Estimated by a model fitted to DFT

compound & functional & remark & work of separation [J/m²] \\
\hline
Mo$_3$Ga(100) [Pm-3n]/MoGe$_2$(101) [Pnma] & ML-r2SCAN+rVV10 & - & 3.92 \\
CuSe$_2$(010) [Pnnm]/Bi$_2$GeTe$_4$(0001) [R-3m] & ML-r2SCAN+rVV10 & this method failed a lab check: work of separation & 0.3 \\
Y$_3$Ge$_5$(011) [Fdd2]/Sn(110) [I4$_1$/amd] & ML-r2SCAN+rVV10 & - & 1.29 \\
TiTc(111) [Pm-3m]/KMgF$_3$(110) [Pm-3m] & ML-r2SCAN+rVV10 & this method failed a lab check: work of separation & 0.83 \\
Cr$_3$C$_2$(001) [Pnma]/TaO$_2$(110) [P4$_2$/mnm] & ML-r2SCAN+rVV10 & - & 2.61 \\
C(0001) [P6$_3$/mmc]/BaMoO$_3$(111) [Pm-3m] & ML-r2SCAN+rVV10 & - & 1.43 \\
Mo(100) [Im-3m]/Zr(10-11) [P6$_3$/mmc] & ML-r2SCAN+rVV10 & - & 5.1 \\
Ba$_4$Sb$_2$O(001) [I4/mmm]/ZnTe(100) [F-43m] & ML-r2SCAN+rVV10 & - & 0.82 \\
Y$_2$BiO$_2$(001) [I4/mmm]/PtGe$_2$(110) [Pnnm] & ML-r2SCAN+rVV10 & - & 2.32 \\
Cmcm NiB(010) on P63/mmc Re(10-11) & ML-r2SCAN+rVV10 & - & 4.57 \\
NbN(100) [Fm-3m]/HfC(100) [Fm-3m] & ML-r2SCAN+rVV10 & - & 1.61 \\
GeO$_2$(100) [P4$_2$/mnm]/Li$_2$PdO$_2$(011) [Immm] & ML-r2SCAN+rVV10 & - & 0.68 \\
Au(111) on YB-ended YB2(11−21) (aluminium diboride structure) & ML-r2SCAN+rVV10 & this method has passed no lab check, and failed one on pairs that react & 2.48 \\
Nb$_3$Ge(100) [Pm-3n]/Ni$_3$B(011) [Pnma] & ML-r2SCAN+rVV10 & - & 4.92 \\
I4/mmm Pt2Si(100) on P-1 Ca2V2O7(001) & ML-r2SCAN+rVV10 & this method failed a lab check: work of separation & 0.86 \\
YSi(111) [Cmcm]/SrZrN$_2$(10-14) [R-3m] & ML-r2SCAN+rVV10 & this method failed a lab check: work of separation & 1.14 \\
PtSn(10-10) [P6$_3$/mmc]/BaSrTi$_2$O$_6$(110) [I4mm] [perovskite (100)] & ML-r2SCAN+rVV10 & this method failed a lab check: work of separation & 0.97 \\
Ti$_8$C$_5$(01-12) [R-3m]/LiAlGe(110) [F-43m] & ML-r2SCAN+rVV10 & this method failed a lab check: work of separation & 2.41 \\
TmIn$_3$(100) [Pm-3m]/Cr$_2$AlC(0001) [P6$_3$/mmc] & ML-r2SCAN+rVV10 & - & 3.47 \\
Y(0001)–SnO(001) interface & ML-r2SCAN+rVV10 & this method failed a lab check: a work of adhesion's change between two substrates & 1.08 \\
I4/mmm TiGa3(112) on P-6m2 WC(10-10) & ML-r2SCAN+rVV10 & - & 3.09 \\
Zr(10-10) [P6$_3$/mmc]/Rb$_2$S$_3$(110) [Cmc2$_1$] & ML-r2SCAN+rVV10 & this method failed a lab check: work of separation & 2.46 \\
Ti(0001)–SrMoO$_3$(110) interface & ML-r2SCAN+rVV10 & this method has passed no lab check, and failed one on pairs that react & 3.67 \\
Ce(001)–OsO$_2$(101) interface & ML-r2SCAN+rVV10 & this method has passed no lab check, and failed one on pairs that react & 4.98 \\
P6/mmm NbB2(0001) on Fddd TiSi2(010) & ML-r2SCAN+rVV10 & - & 4.25 \\
4H SiC(11-20)/Cs$_2$S(100) [Pnma] & ML-r2SCAN+rVV10 & - & 0.56 \\
Pm-3m BaNbO3(100) on Pm-3m SrZrO3(100) & ML-r2SCAN+rVV10 & this method failed a lab check: work of separation & 3.03 \\
Nb$_3$Si$_2$(100) [P4/mbm]/Zr$_9$S$_2$(001) [I4$_1$/amd] & ML-r2SCAN+rVV10 & - & 3.87 \\
P4/mbm Hf3Ge2(111) on P6/mmm MgB2(10-10) & ML-r2SCAN+rVV10 & - & 4.45 \\
Pd(001)–CaO(110) interface & ML-r2SCAN+rVV10 & this method failed a lab check: a work of adhesion's change between two substrates & 1.7 \\
NiS(02-21) [R3m]/Ge(111) [Fd-3m] & ML-r2SCAN+rVV10 & this method failed a lab check: work of separation & 1.42 \\
Pm-3m AuZn(111) on Cmc21 Ag5SbS4(010) & ML-r2SCAN+rVV10 & this method failed a lab check: work of separation & 1.14 \\